Estimates for ideal, clean interfaces

Ba(110) on AlN(11−20) (wurtzite structure)
functional: ML-r²SCAN+rVV10
remark: this method failed its lab check
work of interfacial separation per unit area: 1.19 J m-2

As(0001) (R3̄m)/Ti₂O(101̄0) (P3̄m1) interface
functional: ML-r²SCAN+rVV10
interface separation energy: 3.21 J m-2

W(100) (Im3̄m)/SnF₄(001) (I4/mmm) interface
functional: ML-r²SCAN+rVV10
remark: this method failed a lab check: work of separation
interface separation energy: 2.26 J m-2

P63/mmc Zn(0001) on F-43m CdTe(100)
functional: ML-r²SCAN+rVV10
remark: this method failed a lab check: work of separation
interface separation energy: 0.57 J m-2

RuGa₂(111) (Fddd)/BaSe(100) (Fm3̄m) interface
functional: ML-r²SCAN+rVV10
interface separation energy: 0.74 J m-2

V₈N(100) (P4₂/mnm)/LaLuO₃(001) (Pnma) interface
functional: ML-r²SCAN+rVV10
remark: this method failed a lab check: work of separation
interface separation energy: 2.6 J m-2

V(100) (Im3̄m)/BaCeO₃(001) (Pnma) interface
functional: ML-r²SCAN+rVV10
remark: this method failed a lab check: work of separation
interface separation energy: 2.26 J m-2

ThTe(111) (Pm3̄m)/ScPd₃(100) (Pm3̄m) interface
functional: ML-r²SCAN+rVV10
interface separation energy: 3.38 J m-2

SrSn(001) (Cmcm)/BiNbO₄(100) (Pnna) interface
functional: ML-r²SCAN+rVV10
remark: this method failed a lab check: work of separation
interface separation energy: 1.37 J m-2

SrNbO₃(100) (Pnma)/Ru₅Si₃(110) (Pbam) interface
functional: ML-r²SCAN+rVV10
interface separation energy: 3.09 J m-2

ScSe(100) (Fm3̄m)/TiAlN₂(001) (P4/mmm) [rock salt (100)] interface
functional: ML-r²SCAN+rVV10
interface separation energy: 0.96 J m-2

Cmcm ZrSi(001) on Fm-3m Cu(110)
functional: ML-r²SCAN+rVV10
interface separation energy: 3.34 J m-2

Sr(001)/rutile-type SiO₂(110)
functional: ML-r²SCAN+rVV10
remark: this method failed a lab check: a work of adhesion's change between two substrates
work of interfacial separation per unit area: 1.33 J m-2

TiAl(101)/polar orthorhombic hafnia-type ZrO₂(110)
functional: ML-r²SCAN+rVV10
remark: this method failed a lab check: a work of adhesion's change between two substrates
work of interfacial separation per unit area: 2.02 J m-2

Re(0001) (P6₃/mmc)/HfO₂(001) (Pbca) interface
functional: ML-r²SCAN+rVV10
remark: this method failed a lab check: work of separation
interface separation energy: 1.84 J m-2

Pb(001)/corundum-type In₂O₃(011̄2)
functional: ML-r²SCAN+rVV10
remark: this method failed a lab check: a work of adhesion's change between two substrates
work of interfacial separation per unit area: 0.92 J m-2

RuAl(110) on NiSi(210) (MnP structure)
functional: ML-r²SCAN+rVV10
remark: this method has passed no lab check, and failed one on pairs that react
work of interfacial separation per unit area: 3.74 J m-2

Y(0001)/Sc-terminated ScB₂(0001)
functional: ML-r²SCAN+rVV10
remark: this method has passed no lab check, and failed one on pairs that react
work of interfacial separation per unit area: 2.37 J m-2

Au(001)/YAlO₃(010)
functional: ML-r²SCAN+rVV10
remark: this method failed a lab check: a work of adhesion's change between two substrates
work of interfacial separation per unit area: 1.57 J m-2

PtSe₂(0001) (P3̄m1)/AlN(101̄0) (P6₃mc) interface
functional: ML-r²SCAN+rVV10
remark: this method failed a lab check: work of separation
interface separation energy: 0.61 J m-2

SiO₂(101) (P4₁2₁2)/CuAlO₂(112̄0) (R3̄m) interface
functional: ML-r²SCAN+rVV10
interface separation energy: 1.41 J m-2

Pd₁₆S₇(110) (I4̄3m)/IrO₂(100) (P4₂/mnm) interface
functional: ML-r²SCAN+rVV10
interface separation energy: 2.41 J m-2

Ti(0001) (P6₃/mmc)/Ir₃Ge₇(110) (Im3̄m) interface
functional: ML-r²SCAN+rVV10
interface separation energy: 3.95 J m-2

Ir(111) (Fm3̄m)/PtAl(111) (P2₁3) interface
functional: ML-r²SCAN+rVV10
interface separation energy: 3.99 J m-2